ML-evGW0 gives NaHoF4 (C2) (remark: 4f levels left out) an estimated VBM–CBM gap of 11.25 eV.
ML-HSE06 hybrid DFT predicts that triclinic K2VC3 (P-1) has an estimated VBM–CBM gap of 0.64 eV.
ML-DD-r2SCANH with spin-orbit coupling gives monoclinic RbTaVO5F (Cc) an estimated VBM–CBM gap of 5.11 eV.
ML-HSE06 hybrid DFT gives Cd4AsP3 (P21) an estimated VBM–CBM gap of 1.04 eV.
ML-HSE06 hybrid DFT gives cubic Dy3AlReSiBi3Pd3 (F-43m) (remark: 4f levels left out) an estimated VBM–CBM gap of 0.00 eV.
ML-HSE06 hybrid DFT predicts that tetragonal GdCdSnP3 (P4/nmm) has an estimated VBM–CBM gap of 0.00 eV.
ML-HSEsol predicts that monoclinic RbKAgBr3 (P2_1/m) has an estimated VBM–CBM gap of 3.71 eV.
ML-GW (G0W0 from r2SCAN) predicts that orthorhombic Na2TiN2 (Ibam) has an estimated VBM–CBM gap of 3.14 eV.